{"formula": "K6AuI5", "sg": "C2/m, no. 12", "xc": "ML-r²SCAN+rVV10", "estimated minimum vertical band gap in the presence of SOC [eV]": 3.86}
{"formula": "K3AlBi2", "sg": "Ibam, no. 72", "xc": "ML-HSE", "estimated minimum vertical band gap in the presence of SOC [eV]": 0.36}
{"formula": "CsLi8Pa7Pb7O36", "sg": "C2/m", "xc": "ML-r²SCAN", "estimated minimum vertical band gap in the presence of SOC [eV]": 1.99}
{"formula": "Na4ZnAs2", "sg": "R3m, no. 160", "xc": "ML-HSE", "estimated minimum vertical band gap in the presence of SOC [eV]": 1.08}
{"formula": "ordered Rb0.5K0.5Sn0.5Si1.5As3", "sg": "C2/c, no. 15", "xc": "ML-HSE", "estimated minimum vertical band gap in the presence of SOC [eV]": 1.40}
{"formula": "ordered Ba0.5Ca0.5CO3", "sg": "Pmc21, no. 26", "xc": "ML-GW (G0W0 from r²SCAN)", "estimated minimum vertical band gap in the presence of SOC [eV]": 8.24}
{"formula": "TiY2O5", "sg": "P21/c, no. 14", "xc": "ML-GW (G0W0 from r²SCAN)", "estimated minimum vertical band gap in the presence of SOC [eV]": 6.13}
{"formula": "TiGe2O6", "sg": "C2, no. 5", "xc": "ML-HSE", "estimated minimum vertical band gap in the presence of SOC [eV]": 6.04}
{"formula": "Sn2GeTe3Se6S2", "sg": "P-1, no. 2", "xc": "ML-HSE", "estimated minimum vertical band gap in the presence of SOC [eV]": 1.14}
{"formula": "BaSrOS", "sg": "R3m, no. 160", "xc": "ML-HSE", "estimated minimum vertical band gap in the presence of SOC [eV]": 3.73}
{"formula": "Sr2ScGaS5", "sg": "Cmc21, no. 36", "xc": "ML-HSE", "estimated minimum vertical band gap in the presence of SOC [eV]": 2.94}
{"formula": "Cu3HfSe2Cl6", "sg": "P21/c, no. 14", "xc": "ML-r²SCAN+rVV10", "estimated minimum vertical band gap in the presence of SOC [eV]": 0.69}
{"formula": "AgHg2AlS4", "sg": "I-42m, no. 121", "xc": "ML-GW (G0W0 from r²SCAN)", "estimated minimum vertical band gap in the presence of SOC [eV]": 1.61}
{"formula": "Rb6I5At", "sg": "C2/m, no. 12", "xc": "ML-HSE", "estimated minimum vertical band gap in the presence of SOC [eV]": 4.16}
{"formula": "LiSrScF6", "sg": "P-31c, no. 163", "xc": "ML-HSE", "estimated minimum vertical band gap in the presence of SOC [eV]": 9.07}
{"formula": "AsPaS4", "sg": "C2/m, no. 12", "xc": "ML-r²SCAN+rVV10", "estimated minimum vertical band gap in the presence of SOC [eV]": 1.40}